Estimates, from a fitted model

# ML-estimated bulk modulus [GPa]; ML-estimated formation enthalpy [eV/atom]; ML-estimated highest phonon frequency [THz]; ML-estimated hardness [GPa]
NaMn15: 105 0.00 9.99 5.7
Sm3Al(SO)3 [#2]: 109 -3.0 17.8 6.2
BaCo2BiClO4: 61 -1.7 20.2 3.5
TiN0.196P0.784: 162 -1.3 15.2 9
InCuP: 78 -0.17 9.41 4.0
HoIr2Ge2 [I4/mmm]: 164 -0.8 8.94 5.5
K3LaNiO7S: 57 -2.3 29.6 2.9
NW2: 382 -0.18 16.8 16